Q: What does ML-r2SCAN meta-GGA give for the indium tungsten oxide In2WO7 [I4/m, No. 87]?
A: The wavenumber of the most intense infrared band is 588 cm^-1.

Q: What does ML-r2SCAN+U and HSE06 give for CsAlMo2O8 (cesium aluminum molybdate) [P-3, No. 147]?
A: The wavenumber of the most intense infrared band is 817 cm^-1.

Q: What does ML-r2SCAN meta-GGA give for CaTi2SnO6 [I4mm]?
A: The wavenumber of the most intense infrared band is 332 cm^-1.

Q: What does ML-r2SCAN+rVV10 and r2SCAN give for TlBiTe2 (thallium bismuth telluride) [R-3m, No. 166]?
A: The wavenumber of the most intense infrared band is 51 cm^-1.

Q: What does ML-r2SCAN+rVV10 and r2SCAN give for YZnInHgSe4 [P-1, No. 2]?
A: The wavenumber of the most intense infrared band is 156 cm^-1.

Task: estimate the ML-r2SCAN meta-GGA result for Rb3In2Ga3S10 [R-3].
Answer: wavenumber of the most intense infrared band 295 cm^-1

Task: estimate the ML-r2SCAN+rVV10 and r2SCAN result for MgGaTe3Se [C2, No. 5].
Answer: wavenumber of the most intense infrared band 224 cm^-1

Q: What does ML-r2SCAN+rVV10 and r2SCAN give for B4H6ClLiN2 [Pca21]?
A: The wavenumber of the most intense infrared band is 1970 cm^-1.

Q: What does ML-r2SCAN+rVV10 and r2SCAN give for Y4Te3S4 [C2/m, No. 12]?
A: The wavenumber of the most intense infrared band is 249 cm^-1.

Q: What does ML-r2SCAN+U and HSE06 give for the aluminum chromium oxide Al4Cr2O9 [P-3c1, No. 165]?
A: The wavenumber of the most intense infrared band is 547 cm^-1.

Q: What does ML-r2SCAN meta-GGA give for BaBiO2Br [Cmcm, No. 63]?
A: The wavenumber of the most intense infrared band is 296 cm^-1.

Task: estimate the ML-r2SCAN+U and HSE06 result for the bismuth copper vanadium oxide Bi4Cu3V2O14 [P-1, No. 2].
Answer: wavenumber of the most intense infrared band 769 cm^-1

Q: What does ML-r2SCAN+U and HSE06 give for GeIn2F6 [I-4, No. 82]?
A: The wavenumber of the most intense infrared band is 572 cm^-1.

Task: estimate the ML-r2SCAN and HSE06 result for the calcium platinum iridium oxide CaPtIrO6 [P312, No. 149].
Answer: wavenumber of the most intense infrared band 534 cm^-1

Task: estimate the ML-r2SCAN+rVV10 and PBEsol+U result for Mn2Ga4Sb4Se11S3 [P1, No. 1].
Answer: wavenumber of the most intense infrared band 222 cm^-1

Task: estimate the ML-r2SCAN and HSE06 result for the gadolinium lanthanum oxide Gd7LaO12 [I2_12_12_1, No. 24].
Answer: wavenumber of the most intense infrared band 267 cm^-1

Q: What does ML-r2SCAN+U and HSE06 give for CoAlSiO5 [Pnnm, No. 58]?
A: The wavenumber of the most intense infrared band is 876 cm^-1.

Q: What does ML-r2SCAN meta-GGA give for In2SnAs4S12 [P2_1, No. 4]?
A: The wavenumber of the most intense infrared band is 266 cm^-1.

Task: estimate the ML-r2SCAN meta-GGA result for CoInO3 [Cmcm].
Answer: wavenumber of the most intense infrared band 497 cm^-1

Task: estimate the ML-r2SCAN meta-GGA result for the silver rhodium fluoride AgRhF4 [P2_1/c, No. 14].
Answer: wavenumber of the most intense infrared band 532 cm^-1

Q: What does ML-r2SCAN+U and HSE06 give for Fr3K10Rb2V3P2O20 [Cc, No. 9]?
A: The wavenumber of the most intense infrared band is 909 cm^-1.

Task: estimate the ML-r2SCAN meta-GGA result for Hg4Al6O12Te [I-43m, No. 217].
Answer: wavenumber of the most intense infrared band 763 cm^-1

Q: What does ML-r2SCAN meta-GGA give for K2Gd2Si3O10 [Fdd2, No. 43]?
A: The wavenumber of the most intense infrared band is 917 cm^-1.

Q: What does ML-r2SCAN meta-GGA give for Na3Ca8BeB6N13 [P2_1, No. 4]?
A: The wavenumber of the most intense infrared band is 1779 cm^-1.

Q: What does ML-r2SCAN meta-GGA give for MgF2 (magnesium fluoride) [I4_1/amd, No. 141]?
A: The wavenumber of the most intense infrared band is 474 cm^-1.

Q: What does ML-r2SCAN meta-GGA give for BiAuO2 [P21/m]?
A: The wavenumber of the most intense infrared band is 265 cm^-1.

Task: estimate the ML-r2SCAN meta-GGA result for the sodium protactinium nitride NaPaN2 [P-1, No. 2].
Answer: wavenumber of the most intense infrared band 318 cm^-1

Q: What does ML-r2SCAN meta-GGA give for the francium rubidium mercury fluoride Fr2RbHg2F7 [I4/mmm, No. 139]?
A: The wavenumber of the most intense infrared band is 297 cm^-1.

Task: estimate the ML-r2SCAN and HSE06 result for CaMgCr8Cd2Se16 [F-43m].
Answer: wavenumber of the most intense infrared band 249 cm^-1

Q: What does ML-r2SCAN meta-GGA give for BaZnGeO4 (barium zinc germanate) [P2_1/m, No. 11]?
A: The wavenumber of the most intense infrared band is 686 cm^-1.

Q: What does ML-r2SCAN meta-GGA give for the neodymium strontium oxide Nd2SrO4 [C2/m, No. 12]?
A: The wavenumber of the most intense infrared band is 230 cm^-1.

Task: estimate the ML-r2SCAN meta-GGA result for SrGe7P10 [P1, No. 1].
Answer: wavenumber of the most intense infrared band 337 cm^-1